Approximate values from a learned model for known or invented materials:

Calculations on Cu4La3Si4 (Immm, no. 71) with ML-r²SCAN yield a shear modulus of 59 GPa.
With ML-r²SCAN+rVV10, we obtain for a (011)-oriented surface of VBrF3 (Immm, no. 71) an ionization energy of 7.48 eV.
With ML-r²SCAN, we obtain for ZnPd3Mg3 (R-3m, no. 166) a predicted band gap of 0.00 eV.
Calculations on Y3Rh2Au (P4/mmm) with ML-r²SCAN yield a predicted band gap of 0.00 eV.
With ML-r²SCAN, we obtain for Sn7Zn16Ca16P (R3, no. 146) a plasma frequency of 1.80 eV.
Calculations on Si0.52La0.18Y0.17Zr0.13OxNy glass (N/(N+O) = 0.4) with ML-r²SCAN+rVV10 (remark: a learned potential made the glass) yield a Young's modulus of 114 GPa.
Calculations on amorphous Ta86Lu14 oxide with ML-r²SCAN (remark: a learned potential made the glass) yield a static dielectric constant of 17.7.
Calculations on CuAu(101) on an AgScO2(01-12) substrate with ML-r²SCAN+rVV10 with HSE06 band edges (remark: this method failed a lab check) yield an electron barrier of 1.51 eV.